Estimates for ideal, clean interfaces

| Compound | Theory | Remark | Result |
|---|---|---|---|
| I4/mmm NbGa3(112) on Pnma Ru4Si3(001) | ML-estimated r²SCAN+rVV10 | - | interface separation energy 3.5 J/m² |
| Pm-3m ErMg(100) on P63/mmc Ru(0001) | ML-estimated r²SCAN+rVV10 | - | interface separation energy 3.8 J/m² |
| cubic Cu3TaS4 (110)/tetragonal SrMoO4 (001) | ML-estimated r²SCAN+rVV10 | - | interface separation energy 0.5 J/m² |
| monoclinic ScTaO4 (010)/orthorhombic AlO2H (100) | ML-estimated r²SCAN+rVV10 | - | interface separation energy 0.6 J/m² |
| AuCu3-type TmIn3 (110)/fluorite-type DyH2 (111) | ML-estimated r²SCAN+rVV10 | - | interface separation energy 1.4 J/m² |
| cubic TiIr3 (100)/kesterite Cu2ZnSnS4 (100) | ML-estimated r²SCAN+rVV10 | this method failed a lab check: work of separation | interface separation energy 3.2 J/m² |
| kagome CoSn (10-10)/tetragonal MnPd (001) | ML-estimated r²SCAN+rVV10 | - | interface separation energy 3.6 J/m² |
| cubic Ir (111)/cubic BeS (111)B | ML-estimated r²SCAN+rVV10 | this method failed a lab check: work of separation | interface separation energy 1.9 J/m² |
| interface between Ru (0001) and WSi-terminated W5Si3-structured W5Si3 (110) | ML-estimated r²SCAN+rVV10 | this method has passed no lab check, and failed one on pairs that react | work of interfacial separation per unit area 5.2 J/m² |
| C15 LuIr2 (111)/α-Al (100) | ML-estimated r²SCAN+rVV10 | - | interface separation energy 4.2 J/m² |
| rhombohedral KYS2 (0001)/rhombohedral RbHoS2 (11-20) | ML-estimated r²SCAN+rVV10 | - | interface separation energy 0.4 J/m² |
| tetragonal TaO2 (100)/cubic ZrN (100) | ML-estimated r²SCAN+rVV10 | - | interface separation energy 1.4 J/m² |
| hexagonal TiSe (10-10)/tetragonal TaMoN (001) | ML-estimated r²SCAN+rVV10 | - | interface separation energy 1 J/m² |
| Pbcn W2C(010) on Fdd2 PtF4(010) | ML-estimated r²SCAN+rVV10 | this method failed a lab check: work of separation | interface separation energy 5.1 J/m² |
| Pm-3m TiTc(110) on P63/mmc Co(0001) | ML-estimated r²SCAN+rVV10 | - | interface separation energy 4.9 J/m² |
| cubic TiN (100)/AlB2-type YSi2 (10-11) | ML-estimated r²SCAN+rVV10 | - | interface separation energy 1.1 J/m² |
| NaTl-type LiGa (100)/cubic TaIr3 (100) | ML-estimated r²SCAN+rVV10 | - | interface separation energy 3.9 J/m² |
| B20 PdGa (100)/α-W (100) | ML-estimated r²SCAN+rVV10 | - | interface separation energy 4 J/m² |
| orthorhombic Ba3P4 (100)/cubic FeSi (100) | ML-estimated r²SCAN+rVV10 | - | interface separation energy 2 J/m² |
| fcc Co (100)/monoclinic TaSb2 (20-1) | ML-estimated r²SCAN+rVV10 | - | interface separation energy 2.5 J/m² |
| hexagonal LaGa2 (10-12)/tetragonal PbTiO3 (210) | ML-estimated r²SCAN+rVV10 | this method failed a lab check: work of separation | interface separation energy 2.9 J/m² |
| interface between CuZn (110) and Zr-terminated orthorhombic perovskite-structured SrZrO3 (010) | ML-estimated r²SCAN+rVV10 | this method failed a lab check: a work of adhesion's change between two substrates | work of interfacial separation per unit area 1 J/m² |
| orthorhombic NiGe (011)/monoclinic NbSe3 (10-1) | ML-estimated r²SCAN+rVV10 | - | interface separation energy 0.7 J/m² |
| trigonal HfSe2 (0001)/orthorhombic BaPdS2 (010) | ML-estimated r²SCAN+rVV10 | - | interface separation energy 0.4 J/m² |